| Formula | Symmetry | Method | Formation energy from the elements [eV/atom] |
|---|---|---|---|
| WMgLaBaO5N | P1, #1 | ML-r2SCAN | -2.79 |
| NiCa6Sb2 | P-62m, #189 | ML-r2SCAN+rVV10 | -0.67 |
| BiMnSi2O9 | Pna21, #33 | ML-r2SCAN | -2.05 |
| ordered LaAs0.2P0.8 | Immm, #71 | ML-r2SCAN | -1.81 |
| Sn2AuSc6 | P-62m, #189 | ML-r2SCAN | -0.64 |
| Co2SeO3Cl2 | P21/m, #11 | ML-r2SCAN+U | -1.08 |
| GaTe3 | Cm, #8 | ML-r2SCAN+rVV10 | -0.17 |
| SbNOF6 | P21, #4 | ML-r2SCAN+rVV10 | -1.86 |
| Sn4In2Sr3 | C2/m, #12 | ML-r2SCAN | -0.57 |
| GaSnLaS3 | Pnma, #62 | ML-r2SCAN | -1.30 |
| In4Ag6Ba | P-6, #174 | ML-r2SCAN | -0.17 |
| VCoCu2O6 | I212121, #24 | ML-HSE06 | -1.40 |
| Am4Na4RbK7Br24 | Fm-3m, #225 | ML-r2SCAN+rVV10 | -1.87 |
| BiK2GeS4 | P1, #1 | ML-r2SCAN+rVV10 | -0.90 |
| WCa2SrO6 | R-3, #148 | ML-r2SCAN | -2.98 |
| Hf2LaN4 | Pnma, #62 | ML-r2SCAN | -1.66 |